These calculated values have been blurred a little, so none is exact

rhombohedral LaAlO3, complex formed by a Si-on-Al substitution and a Mg-on-Al substitution / approximate HSE06 / binding energy (positive if they attract) (between neutral defects): 5.15 eV
InGaZnO4 [P2/m], Ge diffusing interstitially, ordered crystalline, +2 charge state / approximate r²SCAN / migration barrier (along [0 1 0]): 1.64 eV
diamond cubic Si [Fd-3m], P–vacancy pair / approximate HSE06 / transition level above valence band (0/-1): 0.65 eV
ZrO2 [P2_1/c], V_O-mediated S_O diffusion, monoclinic, +2 charge state / approximate r²SCAN / migration barrier (within the (1 0 0) plane): 2.34 eV
4H-SiC [P63mc], F on C's site next to a vacancy of Si / approximate HSE06 (remark: v_Si can rearrange into a lower defect) / binding energy (positive if they attract) (Fermi level at mid-gap): 3.81 eV
cubic Y2O3 [Ia-3], N on O's site next to interstitial H / approximate HSE06 / binding energy (positive if they attract) (N_O(-1) + H_i(-1) → N_O–H_i(-2)): 0.11 eV
cubic diamond (C), complex formed by a Ge substitutional and an As substitutional / approximate HSE06 / binding energy (positive if they attract) (As_C(+1) + Ge_C(0) → As_C–Ge_C(+1)): -2.24 eV
hexagonal GaN, complex formed by the F interstitial and a P-on-N substitution / approximate HSE06 (remark: F_i can rearrange into a lower defect) / binding energy (positive if they attract) (between neutral defects): 0.5 eV